Machine-learning estimates, not calculations

Task: estimate the surrogate r2SCAN+rVV10 result for Ru(10-10) with a Zr5Ge3(10-10) overlayer.
Answer: work per unit area to separate the interface into two free surfaces 4.84 J m-2

Task: estimate the surrogate r2SCAN+rVV10 result for Zr(0001) on N-ended Ta2N(−12−11) (ε-Fe2N structure) (remark: this method has passed no lab check, and failed one on pairs that react).
Answer: reversible work per unit area to separate the interface into two free surfaces 4.74 J m-2

Q: What does surrogate r2SCAN+rVV10 give for Tl(0001)/WO2(111) (remark: this method has passed no lab check, and failed one on pairs that react)?
A: The reversible work per unit area to separate the interface into two free surfaces is 0.75 J m-2.

Task: estimate the surrogate r2SCAN+rVV10 result for Rb2Se(110) with an AlP(110) overlayer.
Answer: work per unit area to separate the interface into two free surfaces 0.79 J m-2

Task: estimate the surrogate r2SCAN+rVV10 result for K2SnCl6(111) with a Rb2TeCl6(111) overlayer.
Answer: work per unit area to separate the interface into two free surfaces 0.3 J m-2

Task: estimate the surrogate r2SCAN+rVV10 result for Ca2Ta2O7(110) with a Ti3InN(110) overlayer (remark: this method failed a lab check: work of separation).
Answer: work per unit area to separate the interface into two free surfaces 1.64 J m-2

Task: estimate the surrogate r2SCAN+rVV10 result for SrMg(111) with a Ta2N(0001) overlayer.
Answer: work per unit area to separate the interface into two free surfaces 2.7 J m-2

Task: estimate the surrogate r2SCAN+rVV10 result for LuS(100) with a Ti3SiC2(0001) overlayer.
Answer: work per unit area to separate the interface into two free surfaces 2.49 J m-2